Machine-learning estimates, not calculations

Calculations on cubic ScNi2 (111)/cubic VN (100) with ML-predicted r²SCAN+rVV10 yield an interface separation energy of 2.8 J m⁻².
With ML-predicted r²SCAN+rVV10, we obtain for tetragonal Hf2Si (211)/cubic Pd (110) an interface separation energy of 4.7 J m⁻².
With ML-predicted r²SCAN+rVV10, we obtain for tetragonal BiOBr (001)/orthorhombic CaZrO3 (001) an interface separation energy of 0.4 J m⁻².
With ML-predicted r²SCAN+rVV10, we obtain for PdCoO2 (01−12) covered by Al3Sc (111) (remark: this method has passed no lab check, and failed one on pairs that react) a work of interfacial separation per unit area of 3 J m⁻².
With ML-predicted r²SCAN+rVV10, we obtain for cubic BN (110)/tetragonal HfO2 (001) an interface separation energy of 1.5 J m⁻².
Calculations on orthorhombic YCuS2 (100)/orthorhombic Au2O3 (100) with ML-predicted r²SCAN+rVV10 yield an interface separation energy of 2.8 J m⁻².
With ML-predicted r²SCAN+rVV10, we obtain for Pd-terminated PdCoO2 (0001) covered by V (110) (remark: this method has passed no lab check, and failed one on pairs that react) a work of interfacial separation per unit area of 6.6 J m⁻².
Calculations on tetragonal Pt2Si (112)/cubic ZnS (100) with ML-predicted r²SCAN+rVV10 (remark: this method failed a lab check: work of separation) yield an interface separation energy of 1.2 J m⁻².
Calculations on Ti-terminated Ti2SC (0001) covered by Ti (0001) with ML-predicted r²SCAN+rVV10 (remark: this method has passed no lab check, and failed one on pairs that react) yield a work of interfacial separation per unit area of 4.2 J m⁻².
Calculations on cubic HfIr3 (111)/tetragonal InGaP2 (100) [zincblende (110)] with ML-predicted r²SCAN+rVV10 (remark: this method failed a lab check: work of separation) yield an interface separation energy of 3.1 J m⁻².
With ML-predicted r²SCAN+rVV10, we obtain for cubic Ag (111)/monoclinic NbSb2 (001) an interface separation energy of 2 J m⁻².
With ML-predicted r²SCAN+rVV10, we obtain for orthorhombic MoGe2 (001)/hexagonal InN (11-20) (remark: this method failed a lab check: work of separation) an interface separation energy of 2.5 J m⁻².
With ML-predicted r²SCAN+rVV10, we obtain for orthorhombic ScGe (010)/monoclinic Bi2Se3O10 (100) (remark: this method failed a lab check: work of separation) an interface separation energy of 2.3 J m⁻².
With ML-predicted r²SCAN+rVV10, we obtain for cubic Au (100)/orthorhombic YSi (001) an interface separation energy of 2.9 J m⁻².
With ML-predicted r²SCAN+rVV10, we obtain for tetragonal In (101)/hexagonal Os (0001) an interface separation energy of 3 J m⁻².
With ML-predicted r²SCAN+rVV10, we obtain for tetragonal PdSe (100)/rhombohedral NaYS2 (0001) an interface separation energy of 0.5 J m⁻².